A fitted model's guesses for real and hypothetical materials.

Q: What does ML-DFT-r2SCAN give for monoclinic Ag$_9$Ge$_2$O$_8$I [C2/m, No. 12]?
A: The bulk modulus B is 66 GPa.

Q: What does ML-DFT-r2SCAN give for amorphous Ca$_{0.46}$Si$_{0.32}$Al$_{0.22}$O$_{1.43}$ (remark: a learned potential made the glass)?
A: The energy of formation is -3.20 eV/atom.

Q: What does ML-DFT-r2SCAN give for V4GaN2 [Cmcm]?
A: The bulk modulus B is 208 GPa.

Q: What does ML-r2SCAN+rVV10 give for triclinic Al$_2$In$_{12}$Hg$_3$P$_{12}$W$_8$Se$_{19}$ [P-1, No. 2]?
A: The formation energy per atom is -0.49 eV/atom.

Q: What does an ML model of a learned potential give for amorphous Si55Sr38Sc7 oxide?
A: The density is 3.33 g/cm³.

Task: estimate the ML-DFT-r2SCAN result for triclinic NaNbO$_3$ [P-1, No. 2] (remark: without LO-TO splitting).
Answer: highest Γ-point phonon frequency 866 1/cm

Q: What does ML-DFT-r2SCAN give for monoclinic VCoP (011) [P2$_1$/m, No. 11]?
A: The specific surface energy is 2.40 J/m2.

Task: estimate the ML-DFT-r2SCAN result for tetragonal PdPt$_2$Cu$_5$ [I4/mmm, No. 139].
Answer: bulk modulus B 191 GPa

Q: What does ML-r2SCAN+rVV10 with HSE06 band edges give for Ama2 Sr2SnS4(100) on P42/mnm SnO2(100)?
A: The valence band offset ΔE$_v$ (positive if lower in the substrate) is 2.16 eV.

Task: estimate the ML-DFT-r2SCAN result for cubic Pr$_2$Al$_{10}$Ge$_7$ [F-43m, No. 216].
Answer: ρ(300 K) 60 μΩ-cm

Task: estimate the ML-r2SCAN+rVV10 result for bilayer FeOCl (remark: this method failed a lab check).
Answer: work of separation 0.222 J/m2

Q: What does ML-r2SCAN+rVV10 with HSE06 band edges give for the Mo (111)/1L-GeS junction (remark: this method failed a lab check)?
A: The barrier height Φ$_{Bn}$ is 1.08 eV.

Q: What does ML-DFT-r2SCAN give for monoclinic MnFe$_2$Co$_3$Sn$_6$ [P2/m, No. 10]?
A: The ħω_p is 3.08 eV.

Task: estimate the ML-r2SCAN+U+rVV10 result for the (111) surface of ScNF2 [C2/m] (from the bulk band edges).
Answer: IP 6.51 eV

Task: estimate the ML-DFT-r2SCAN result for amorphous La41Sr35As24 oxide (remark: a learned potential made the glass).
Answer: energy of formation -3.03 eV/atom

Task: estimate the ML-r2SCAN+rVV10 result for triclinic C$_{10}$H$_{14}$MnTe$_9$ [P-1, No. 2].
Answer: electron effective mass 1.07 m₀

Task: estimate the ML-r2SCAN+rVV10 result for the InGaAs$_2$ (100) [zincblende (110)]/BaZrO$_3$ (100) interface (remark: this method failed a lab check).
Answer: work of separation 0.72 J/m2

Q: What does ML-DFT-r2SCAN give for orthorhombic La$_2$Sc$_2$Zn$_2$SnBi [Pmmm, No. 47]?
A: The ħω_p is 2.63 eV.

Task: estimate the ML-RPBE result for triclinic V$_6$GaAl$_2$ (010) [P-1, No. 2].
Answer: CH$_3$ adsorption energy using the revised PBE functional of Hammer, Hansen and Nørskov 0.08 eV

Q: What does ML-DFT-r2SCAN give for amorphous titanium boron calcium oxynitride (B/(Ti+B+Ca) = 0.26, Ca/(Ti+B+Ca) = 0.22, N/(N+O) = 0.11) (remark: a learned potential made the glass)?
A: The dielectric constant κ (static) is 17.5.

Task: estimate the ML-DFT-r2SCAN result for the largely disordered BaZr/ZrO$_2$ interface, with 4.5 interfacial O atoms per nm² (remark: a learned potential made the glass; this method failed a lab check).
Answer: effective work function of the metal on the dielectric 3.41 eV

Task: estimate the ML-r2SCAN+rVV10 with HSE06 band edges result for the Cu$_3$Au (111)/1L-MoSSe (S side down) junction (remark: this method failed a lab check).
Answer: barrier height Φ$_{Bn}$ 0.39 eV

Q: What does ML-r2SCAN+U give for tetragonal LuY$_2$O$_2$Se$_2$Br [I4mm, No. 107] (remark: without LO-TO splitting)?
A: The highest Γ-point phonon frequency is 542 1/cm.

Task: estimate the ML-DFT-r2SCAN result for rhombohedral Hf$_5$In$_3$N$_3$ [R3m, No. 160].
Answer: ħω_p 3.93 eV

Task: estimate the ML-DFT-r2SCAN result for a neutral O vacancy in LiNO3 [R3c] (O-rich).
Answer: ΔE$_f$ 1.19 eV

Q: What does ML-DFT-r2SCAN give for the La$_3$Mo/Al$_2$O$_3$ interface (remark: a learned potential made the glass)?
A: The unrelaxed W$_{sep}$ is 2.89 J/m2.

Q: What does ML-r2SCAN+rVV10 give for the LaRh$_2$ (100)/rhombohedral GeTe (11-20) interface, coincidence cell 2 (remark: this method failed a lab check)?
A: The work of separation is 2.51 J/m2.

Task: estimate the ML-DFT-r2SCAN result for the (20-21) surface of GaHf2Ir3 [P-3m1].
Answer: specific surface energy 1.67 J/m2

Task: estimate the ML-DFT-r2SCAN result for orthorhombic AgTiNbO$_5$ [Pnma, No. 62].
Answer: ion-clamped dielectric constant 5.09

Task: estimate the ML-DFT-r2SCAN result for monoclinic Cu$_2$ZnMoO$_6$ [C2/c, No. 15].
Answer: electron effective mass 4.3 m₀

Task: estimate the ML-r2SCAN+rVV10 with HSE06 band edges result for CuAu (101)/AlSb (100), coincidence cell 2 (remark: this method failed a lab check).
Answer: barrier height Φ$_{Bn}$ 1.11 eV

Task: estimate the ML-DFT-r2SCAN result for orthorhombic FeCo$_5$Al$_2$ (221) [Cmmm, No. 65].
Answer: electron work function 4.82 eV